Output of a DFT surrogate for materials that may not exist (not calculations).

AgInSe$_2$ in I$\bar{4}$2d, no. 122, $\mathrm{In_{i}}$ / ML-HSE (remark: further charges may be stable) / transition level above valence band (+1/0) 0.93 eV
Sr$_2$Mg$_2$Pt in C2/c, no. 15 / ML-r²SCAN / shear modulus 15.1 GPa
Zr(0001) deposited on YVO$_4$(110) / ML-r²SCAN+rVV10 (remark: this method failed a lab check) / work of separation 2.42 J/m²
TiAl(101) deposited on baddeleyite-structured HfO$_2$(001) / ML-r²SCAN+rVV10 with HSE06 band edges / electron barrier 1.30 eV